Estimates from a network trained on simulations for materials that may not exist (not simulated directly):

Crystal & Space group & Functional & Remark & Result \\
\hline
Ca2AuAs & P21/m & ML-DFT (r2SCAN) & - & shear elastic modulus 30.9 GPa \\
ThTi$_{2}$Si & Cmcm & ML-r²SCAN+rVV10 & - & E$_{form}$ -0.48 eV/atom \\
Gd3Cr3Te4Se3O & C2 & ML-DFT (r2SCAN) & - & plasma energy 1.25 eV \\
Au (111)–La$_{2}$SiO$_{5}$ (−101) interface & - & ML-r²SCAN+rVV10 & this method failed a lab check & interfacial work of separation 0.73 J/m² \\
Ba$_{6}$Pd$_{5}$Rh$_{2}$ & P6$_{1}$22 & ML-DFT (r2SCAN) & - & shear elastic modulus 16.0 GPa \\
RbTlP$_{2}$S$_{6}$ & P-31c & ML-DFT (r2SCAN) & - & estimated band gap 1.85 eV \\
HfH$_{2}$–O-terminated diamond (111) interface & - & ML-DFT (r2SCAN) & - & energy per unit interface area -6.62 J/m² \\
NiHfW$_{3}$O$_{12}$ & R-3 & ML-DFT (r2SCAN) & - & κ$_{L}$ (avg., isotopically pure, 300 K, r2SCAN-BTE) 1.86 W/(m·K) \\
F$_{2}$SrO$_{2}$(O$_{2}$) & P4/nmm & ML-DFT (r2SCAN) & - & clamped-ion dielectric permittivity ε(∞) 2.53 \\
glassy Ge$_{0.37}$Si$_{0.08}$S$_{0.55}$ & - & ML-r²SCAN+D3 & a learned potential made the glass & energy of formation -0.29 eV/atom \\
Fm-3m LaMg3(100) on C2/m Al2O3(100) & - & ML-r²SCAN+rVV10 with HSE06 band edges & this method failed a lab check & Schottky barrier height for electrons 1.21 eV \\
Sr$_{3}$Zr$_{3}$Si$_{4}$ & Amm2 & ML-DFT (r2SCAN) & - & bulk elastic modulus 68 GPa \\